Estimates, from a fitted model

# ML-estimated room-temperature thermal conductivity [W/(m K)]; ML-estimated bulk modulus K [GPa]
Mg<sub>0.999</sub>Yb<sub>0.001</sub>MoO<sub>4</sub> = 2.72 84
RbMnInTe<sub>3</sub> = 0.79 18.1
LiY<sub>0.19</sub>Lu<sub>0.81</sub>F<sub>4</sub> (#88) = 4.01 85
Ag<sub>3</sub>GaS<sub>4</sub> = 2.19 58
Ho<sub>5</sub>Hg<sub>3</sub> = 10.5 63
Ni<sub>0.61</sub>Ti<sub>0.39</sub>CoSb = 12.8 136
Cu<sub>3</sub>AsSe<sub>3</sub> = 0.70 36.4
KMo<sub>4</sub>O<sub>15</sub>P = 2.06 51